the Ni host with Zr solute at T = 700 K was studied in ML-r2SCAN, where its Gibbs free energy of grain boundary segregation equals -1.13 eV.